non-crystalline B₀.₆₄Ge₀.₃₆O₁.₀₈₁N₀.₄ was studied in ML-r2SCAN (remark: a learned potential made the glass), where its dielectric constant κ (static) equals 5.2.
Within ML-r2SCAN, amorphous Ti57Bi39Ba4 oxide (remark: a learned potential made the glass) is found to have a dielectric constant κ (static) of 30.
Within ML-r2SCAN, non-crystalline 73.4SiO₂·11.4K₂O·11.4B₂O₃·3.8Na₂O (remark: a learned potential made the glass) is found to have a dielectric constant κ (static) of 5.0.
non-crystalline Hf₀.₃₈Bi₀.₂₈Al₀.₂₆Si₀.₀₈O₁.₀₅₃N₀.₄₅₁ was studied in ML-r2SCAN (remark: a learned potential made the glass), where its dielectric constant κ (static) equals 19.
amorphous Ta53Co27Hf20 oxide was studied in ML-r2SCAN (remark: a learned potential made the glass), where its dielectric constant κ (static) equals 18.
Within ML-r2SCAN, non-crystalline 29.9Ga₂O₃·55.8ZnO·14.3SnO₂ (remark: a learned potential made the glass) is found to have a dielectric constant κ (static) of 13.
Within ML-r2SCAN, amorphous La57Zr43 oxynitride with 5% N (remark: a learned potential made the glass) is found to have a dielectric constant κ (static) of 25.
non-crystalline Zr₀.₅₈Mg₀.₄₂O₀.₈₉₁N₀.₄₅₉ was studied in ML-r2SCAN (remark: a learned potential made the glass), where its dielectric constant κ (static) equals 21.
Within ML-r2SCAN, non-crystalline 68.1In₂O₃·21.8TeO₂·10.1ZnO (remark: a learned potential made the glass) is found to have a dielectric constant κ (static) of 17.
Within ML-r2SCAN, amorphous Sn51La25Hf24 oxide (remark: a learned potential made the glass) is found to have a dielectric constant κ (static) of 18.
non-crystalline 47Y₂O₃·28Al₂O₃·25P₂O₅ was studied in ML-r2SCAN (remark: a learned potential made the glass), where its dielectric constant κ (static) equals 11.
Within ML-r2SCAN, non-crystalline 79SnO₂·18ZrO₂·3GeO₂ (remark: a learned potential made the glass) is found to have a dielectric constant κ (static) of 16.